Output of a DFT surrogate for known or invented materials.

trigonal SrAl$_{3}$Ge$_{2}$ in P$\bar{3}$m1, #164
functional: ML-r2SCAN
formation energy per atom: -0.24 eV atom⁻¹

orthorhombic KLi$_{2}$P in Pmmn, #59
functional: ML-r²SCAN+rVV10
effective mass of electrons: 0.31 m_e

calcite-structured magnesium carbonate (10$\bar{1}$4) covered by AgMg(110)
functional: ML-r²SCAN+rVV10 with HSE06 band edges
Schottky barrier to the conduction band: 1.95 eV

trititanium aluminide (10$\bar{1}$0) [P6$_{3}$/mmc]/SrZn$_{2}$As$_{2}$(0001) [P$\bar{3}$m1] interface
functional: ML-r²SCAN+rVV10
remark: this method failed a lab check
ideal work of separation: 2.40 J/m^2

CsKH2Pd in P-43m
functional: ML-r2SCAN
formation energy per atom: -0.23 eV atom⁻¹

non-crystalline TiBaSiHfO$_{x}$N$_{y}$ (Ti:Ba:Si:Hf = 60:18:11:11, O:N = 70:30)
functional: ML-r²SCAN+rVV10
remark: a learned potential made the glass
elastic modulus (E): 108 GPa

monoclinic LiInI$_{4}$ in P2$_{1}$/c, #14, (10$\bar{3}$) slab
functional: ML-r²SCAN+rVV10
surface energy: 0.16 J/m^2

tetragonal Mg$_{4}$CdS$_{5}$ in I$\bar{4}$m2, #119, Li substitutional on Cd, growth conditions giving the lowest defect formation energy
functional: ML-r²SCAN with HSE06 band edges
remark: further charges may be stable
defect formation enthalpy with the Fermi energy at midgap: 0.26 eV

orthorhombic AlZn$_{12}$In$_{3}$Ga$_{12}$ in Cmmm, #65
functional: ML-r2SCAN
estimated energy gap: 0.00 eV

thallium(10$\bar{1}$0) contact to 1L tungsten disulfide
functional: ML-r²SCAN+rVV10 with HSE06 band edges
remark: this method failed a lab check
Schottky barrier to the conduction band: 0.32 eV

cubic KBa$_{12}$Ir$_{4}$ in Im$\bar{3}$, #204
functional: ML-r²SCAN+rVV10
free-carrier plasma frequency: 1.67 eV

amorphous SiO$_{2}$/HfO$_{2}$ stack with an oxide layer whose cations are 50% indium and 50% uranium
functional: ML-r2SCAN
remark: a learned potential made the glass; this method failed a lab check; the HfO2 is largely crystalline
V$_{th}$ shift: -0.130 V